amorphous Hf58P18Ni12Y12 oxide / ML-r2SCAN with HSE06's shift (remark: a learned potential made the glass; this method failed a lab check) / predicted Tauc band gap: 5.3 eV
amorphous La45Te45S10 / ML-r2SCAN with HSE06's shift (remark: a learned potential made the glass; this method failed a lab check) / predicted Tauc band gap: 2.1 eV
a-Ni–Ge–Sb–Te (26 at.% Ni, 17 at.% Ge, 31 at.% Sb and 26 at.% Te) / ML-r2SCAN with HSE06's shift (remark: a learned potential made the glass; this method failed a lab check) / predicted Tauc band gap: 1.0 eV
amorphous B52Hf48 oxide / ML-r2SCAN with HSE06's shift (remark: a learned potential made the glass; this method failed a lab check) / predicted Tauc band gap: 6.0 eV
a-Ge–As–Se (17 at.% Ge, 13 at.% As and 70 at.% Se) / ML-r2SCAN with HSE06's shift (remark: a learned potential made the glass; this method failed a lab check) / predicted Tauc band gap: 1.7 eV
a-GaBiSiHfOx (Ga:Bi:Si:Hf = 62:23:8:7) / ML-r2SCAN with HSE06's shift (remark: a learned potential made the glass; this method failed a lab check) / predicted Tauc band gap: 4.0 eV
a-Ge–Si–Te (11 at.% Ge, 38 at.% Si and 51 at.% Te) / ML-r2SCAN with HSE06's shift (remark: a learned potential made the glass; this method failed a lab check) / predicted Tauc band gap: 1.0 eV
amorphous gallium aluminum boron oxide (Ga₀.₇₄Al₀.₁₉B₀.₀₇O₁.₅) / ML-r2SCAN with HSE06's shift (remark: a learned potential made the glass; this method failed a lab check) / predicted Tauc band gap: 3.7 eV
a-Sn–Ge–Se (8 at.% Sn, 26 at.% Ge and 66 at.% Se) / ML-r2SCAN with HSE06's shift (remark: a learned potential made the glass; this method failed a lab check) / predicted Tauc band gap: 1.4 eV
a-Si–As–Te–Se (15 at.% Si, 21 at.% As, 49 at.% Te and 15 at.% Se) / ML-r2SCAN with HSE06's shift (remark: a learned potential made the glass; this method failed a lab check) / predicted Tauc band gap: 1.0 eV
amorphous Ta76Zr24 oxide / ML-r2SCAN with HSE06's shift (remark: a learned potential made the glass; this method failed a lab check) / predicted Tauc band gap: 4.7 eV
a-Zr-Sr-La-O-N (cation ratio Zr:Sr:La = 44:30:26, N/(N+O) = 0.18) / ML-r2SCAN with HSE06's shift (remark: a learned potential made the glass; this method failed a lab check) / predicted Tauc band gap: 3.6 eV
amorphous Sb11Ag13Te76 / ML-r2SCAN with HSE06's shift (remark: a learned potential made the glass; this method failed a lab check) / predicted Tauc band gap: 0.4 eV
a-Y–Sb–Se (29 at.% Y, 15 at.% Sb and 56 at.% Se) / ML-r2SCAN with HSE06's shift (remark: a learned potential made the glass; this method failed a lab check) / predicted Tauc band gap: 1.8 eV
amorphous zirconium hafnium tantalum oxide (Hf/(Zr+Hf+Ta) = 0.13, Ta/(Zr+Hf+Ta) = 0.08) / ML-r2SCAN with HSE06's shift (remark: a learned potential made the glass; this method failed a lab check) / predicted Tauc band gap: 5.0 eV
a-In–Ge–Te (31 at.% In, 2 at.% Ge and 67 at.% Te) / ML-r2SCAN with HSE06's shift (remark: a learned potential made the glass; this method failed a lab check) / predicted Tauc band gap: 0.8 eV
a-Ge–Sb–Te–Se (13 at.% Ge, 27 at.% Sb, 29 at.% Te and 31 at.% Se) / ML-r2SCAN with HSE06's shift (remark: a learned potential made the glass; this method failed a lab check) / predicted Tauc band gap: 0.9 eV
amorphous S74Si13Te8W5 oxide / ML-r2SCAN with HSE06's shift (remark: a learned potential made the glass; this method failed a lab check) / predicted Tauc band gap: 4.6 eV
amorphous Fe91Ta9 oxide / ML-r2SCAN with HSE06's shift (remark: a learned potential made the glass; this method failed a lab check) / predicted Tauc band gap: 3.9 eV
a-Ge–Sb–Te (31 at.% Ge, 6 at.% Sb and 63 at.% Te) / ML-r2SCAN with HSE06's shift (remark: a learned potential made the glass; this method failed a lab check) / predicted Tauc band gap: 0.5 eV
amorphous Al69La16Lu15 oxynitride with 50% N / ML-r2SCAN with HSE06's shift (remark: a learned potential made the glass; this method failed a lab check) / predicted Tauc band gap: 4.0 eV
a-Mg-Si-B-O-N (cation ratio Mg:Si:B = 46:42:12, N/(N+O) = 0.5) / ML-r2SCAN with HSE06's shift (remark: a learned potential made the glass; this method failed a lab check) / predicted Tauc band gap: 4.7 eV
a-SiSrYOx (Si:Sr:Y = 65:22:13) / ML-r2SCAN with HSE06's shift (remark: a learned potential made the glass; this method failed a lab check) / predicted Tauc band gap: 6.5 eV
a-HfAlSiOx (Hf:Al:Si = 53:40:7) / ML-r2SCAN with HSE06's shift (remark: a learned potential made the glass; this method failed a lab check) / predicted Tauc band gap: 5.8 eV
a-Ge–As–S (27 at.% Ge, 19 at.% As and 54 at.% S) / ML-r2SCAN with HSE06's shift (remark: a learned potential made the glass; this method failed a lab check) / predicted Tauc band gap: 1.8 eV
a-As–Sb–Se (53 at.% As, 22 at.% Sb and 25 at.% Se) / ML-r2SCAN with HSE06's shift (remark: a learned potential made the glass; this method failed a lab check) / predicted Tauc band gap: 0.7 eV
amorphous aluminum lithium silicon oxide (Li/(Al+Li+Si) = 0.1, Si/(Al+Li+Si) = 0.09) / ML-r2SCAN with HSE06's shift (remark: a learned potential made the glass; this method failed a lab check) / predicted Tauc band gap: 5.7 eV
amorphous Al87Y13 oxide / ML-r2SCAN with HSE06's shift (remark: a learned potential made the glass; this method failed a lab check) / predicted Tauc band gap: 5.8 eV
a-Si-B-O-N (cation ratio Si:B = 79:21, N/(N+O) = 0.76) / ML-r2SCAN with HSE06's shift (remark: a learned potential made the glass; this method failed a lab check) / predicted Tauc band gap: 4.6 eV
amorphous germanium tungsten indium oxide (W/(Ge+W+In) = 0.14, In/(Ge+W+In) = 0.1) / ML-r2SCAN with HSE06's shift (remark: a learned potential made the glass; this method failed a lab check) / predicted Tauc band gap: 4.5 eV
amorphous tantalum calcium oxide (Ca/(Ta+Ca) = 0.12) / ML-r2SCAN with HSE06's shift (remark: a learned potential made the glass; this method failed a lab check) / predicted Tauc band gap: 4.7 eV
amorphous Ge45Al38Co17 oxynitride with 59% N / ML-r2SCAN with HSE06's shift (remark: a learned potential made the glass; this method failed a lab check) / predicted Tauc band gap: 3.4 eV